Estimated by a model fitted to DFT

At the estimated r2SCAN+rVV10 level, gallium(010)/Hf-terminated strontium hafnate (101) (orthorhombic perovskite type) (remark: this method failed a lab check: a work of adhesion's change between two substrates) shows a work of separation of 0.86 J/m².
At the estimated r2SCAN+rVV10 level, Pmc21 ScAlN2(110) [wurtzite (10-10)] on I-42d MgSiAs2(110) shows a work of separation of 1.31 J/m².
At the estimated r2SCAN+rVV10 level, P-3m1 Ta2C(0001) on P-3m1 Mg3Nb6O11(0001) (remark: this method failed a lab check: work of separation) shows a work of separation of 1.6 J/m².
At the estimated r2SCAN+rVV10 level, R-3m KDyS2(10-14) on Fm-3m SrF2(110) shows a work of separation of 0.86 J/m².
According to estimated r2SCAN+rVV10, cobalt disilicide (110) on NiMnSb(111) has a work of separation of 3.23 J/m².
According to estimated r2SCAN+rVV10, Im-3m Na(100) on P6/mmm ThNi2(0001) has a work of separation of 1.57 J/m².
According to estimated r2SCAN+rVV10, titanium disilicide (010) [Cmcm] on Ta5B6(010) has a work of separation of 4.7 J/m².
According to estimated r2SCAN+rVV10, platinum(111) on yttrium iodide (0001) (remark: this method failed a lab check: work of separation) has a work of separation of 0.59 J/m².
At the estimated r2SCAN+rVV10 level, niobium arsenide (101) on zirconium nitride (100) shows a work of separation of 2.01 J/m².
According to estimated r2SCAN+rVV10, P63mc CuI(10-10) on I41/a ZrGeO4(112) has a work of separation of 0.38 J/m².
At the estimated r2SCAN+rVV10 level, iridium oxide (101) on Ti2AlC(0001) shows a work of separation of 6.59 J/m².
According to estimated r2SCAN+rVV10, Fd-3m LaMg2(111) on Im-3m Ta(110) has a work of separation of 2.71 J/m².
According to estimated r2SCAN+rVV10, SrPd5(10-10) on LaCu2(10-11) has a work of separation of 3.78 J/m².
At the estimated r2SCAN+rVV10 level, iridium monosilicide (011) on strontium chloride (111) (remark: this method failed a lab check: work of separation) shows a work of separation of 0.35 J/m².
According to estimated r2SCAN+rVV10, Fd-3m C(100) on Fm-3m KCl(110) has a work of separation of 0.83 J/m².
At the estimated r2SCAN+rVV10 level, P-3m1 CaMg2Sb2(0001) on R-3m KLaTe2(0001) shows a work of separation of 0.48 J/m².
At the estimated r2SCAN+rVV10 level, rubidium selenide (110) on ScAuSn(110) shows a work of separation of 0.89 J/m².
According to estimated r2SCAN+rVV10, Imma BaAg2(112) on Fd-3m YPt2(110) has a work of separation of 2.27 J/m².
According to estimated r2SCAN+rVV10, iron(110) on rhombohedral indium monoselenide (0001) (remark: this method failed a lab check: work of separation) has a work of separation of 1.09 J/m².
At the estimated r2SCAN+rVV10 level, F-43m TiPtGe(110) on Fd-3m Co3O4(110) shows a work of separation of 3.55 J/m².
According to estimated r2SCAN+rVV10, SrGa4(101) on Ti3InN(100) has a work of separation of 2.45 J/m².
At the estimated r2SCAN+rVV10 level, CZTS(100) on dicesium trisulfide (010) shows a work of separation of 0.28 J/m².
At the estimated r2SCAN+rVV10 level, niobium(100) on platinum tetrafluoride (010) (remark: this method failed a lab check: work of separation) shows a work of separation of 6.05 J/m².
According to estimated r2SCAN+rVV10, calcium(001)/Si-terminated ruthenium monosilicide (111) (caesium chloride type) (remark: this method has passed no lab check, and failed one on pairs that react) has a work of separation of 2.86 J/m².